# Neural-network predictions

BiVO4 (I41/a) by ML-HSE06 -> clamped-ion dielectric permittivity ε(∞) 5.93
Cd2GaTaO6 (P21/c, monoclinic) by ML-r2SCAN -> ε_elec from r2SCAN 4.90
LaGaF4 (Cm) by ML-r2SCAN -> ε_elec from r2SCAN 3.09
Ba3Li3Y3Cd2Cl22 (C2, monoclinic) by ML-HSE06 -> clamped-ion dielectric permittivity ε(∞) 2.89
KMoO(P2O7) (Amm2, orthorhombic) by ML-r2SCAN+U and HSE06 -> clamped-ion dielectric permittivity ε(∞) 2.77
Rb2Pd3Se4 (Fmmm, orthorhombic) by ML-HSE06 -> clamped-ion dielectric permittivity ε(∞) 6.56
C12H9InO6 (Pmc21, orthorhombic) by ML-r2SCAN -> clamped-ion dielectric permittivity ε(∞) 2.98
BeMnSc2O6 (R3, rhombohedral) by ML-r2SCAN+U and HSE06 -> clamped-ion dielectric permittivity ε(∞) 4.92
C22H18O8Zn (C2, monoclinic) by ML-r2SCAN -> clamped-ion dielectric permittivity ε(∞) 2.93
EuLaO3 (Pnma, orthorhombic) by ML-PBE0 -> clamped-ion dielectric permittivity ε(∞) 4.10
Ca2BaTeO6 (P21/c, monoclinic) by ML-HSE06 -> clamped-ion dielectric permittivity ε(∞) 3.33
YBi3Si6O18 (P3, trigonal) by ML-r2SCAN -> ε_elec from r2SCAN 3.39
Ba3Cd3Sb2PtO13 (C2/c) by ML-r2SCAN and HSE06 -> clamped-ion dielectric permittivity ε(∞) 4.11
Cs2Zr(IO3)6 (R-3, rhombohedral) by ML-r2SCANh -> clamped-ion dielectric permittivity ε(∞) 3.52
BaYAgS3 (P1, triclinic) by ML-HSE06 -> clamped-ion dielectric permittivity ε(∞) 5.62
BaHfS3 (barium hafnium sulfide) (Cmcm, orthorhombic) by ML-HSE06, on the structure from r2SCAN+rVV10 -> ε∞ (HSE06) 6.74